Estimates for ideal, clean interfaces

[estimated r²SCAN+rVV10] Fm-3m CaF2 (111) on top of F-43m BAs (111)B: work of separation per unit area = 0.87 J/m^2
[estimated r²SCAN+rVV10] P2_12_12 Pd7Se4 (110) on top of P6_3/mmc Mg (10-10): work of separation per unit area = 2.69 J/m^2
[estimated r²SCAN+rVV10] P4/nmm SrHCl (001) on top of R-3m KTbS2 (0001): work of separation per unit area = 0.14 J/m^2
[estimated r²SCAN+rVV10] Fm-3m Pd (111) on top of I4/mcm Co2B (101): work of separation per unit area = 4.4 J/m^2
[estimated r²SCAN+rVV10] Cmce Ga(001) on P63/mmc NiSb(0001): work of separation per unit area = 2.77 J/m^2
[estimated r²SCAN+rVV10] R32 Ni3Se2 (10-11) on top of P-6m2 TaN (10-11): work of separation per unit area = 3.01 J/m^2
[estimated r²SCAN+rVV10] P63/mmc NiSb(0001) on C2/c ZrMo2O8(20-1) (remark: this method failed a lab check: work of separation): work of separation per unit area = 1.82 J/m^2
[estimated r²SCAN+rVV10] P6_3/mmc NiSb (10-11) on top of Im-3m Na (110): work of separation per unit area = 1.37 J/m^2
[estimated r²SCAN+rVV10] I4/mcm Ir3Si (110) on top of Fm-3m Co2FeSi (110): work of separation per unit area = 5.14 J/m^2
[estimated r²SCAN+rVV10] R-3m RbTmO2 (0001) on top of I4/mmm Sr4As2O (001): work of separation per unit area = 0.27 J/m^2
[estimated r²SCAN+rVV10] Fm-3m InTe (100) on top of P4_2/mnm SnO2 (100) (remark: this method failed a lab check: work of separation): work of separation per unit area = 0.66 J/m^2
[estimated r²SCAN+rVV10] CuPd (110) coating on MoSi2 (001) (remark: this method has passed no lab check, and failed one on pairs that react): interface separation energy = 4.01 J/m^2
[estimated r²SCAN+rVV10] P6_3/mmc Ta2AlC (0001) on top of I4/mmm Mn2Au (110): work of separation per unit area = 4 J/m^2
[estimated r²SCAN+rVV10] Fd-3m YIr2(111) on R-3m HgIn(01-12): work of separation per unit area = 2.85 J/m^2
[estimated r²SCAN+rVV10] P6_3/mmc Ti (0001) on top of Pm-3m LaPb3 (111): work of separation per unit area = 2.56 J/m^2
[estimated r²SCAN+rVV10] P6/mmm ThNi2 (0001) on top of P4_2/mnm MoO2 (001): work of separation per unit area = 2.7 J/m^2
[estimated r²SCAN+rVV10] P4/nmm SrHCl (001) on top of I-42d AgInTe2 (001): work of separation per unit area = 0.17 J/m^2
[estimated r²SCAN+rVV10] Im-3m Fe(111) on P6/mmm YSi2(11-20): work of separation per unit area = 3.69 J/m^2
[estimated r²SCAN+rVV10] Fm-3m Pb (111) on top of Fm-3m Ar (111) (remark: this method failed a lab check: work of separation): work of separation per unit area = 0.17 J/m^2
[estimated r²SCAN+rVV10] C2/m Ni3Sn4 (001) on top of P4/mmm Sr2Nb5O9 (001): work of separation per unit area = 1.15 J/m^2
[estimated r²SCAN+rVV10] Pnnm PtGe2 (010) on top of Fm-3m VN (100): work of separation per unit area = 1.63 J/m^2
[estimated r²SCAN+rVV10] C2/c ZnSiO3 (110) on top of Fd-3m Si (110): work of separation per unit area = 1.54 J/m^2
[estimated r²SCAN+rVV10] P4_2/n Zr3Si (100) on top of Fm-3m Th (100): work of separation per unit area = 2.65 J/m^2
[estimated r²SCAN+rVV10] P6_3/mmc Co (0001) on top of P6_3/mmc MoS2 (0001) (remark: this method failed a lab check: work of separation): work of separation per unit area = 1.17 J/m^2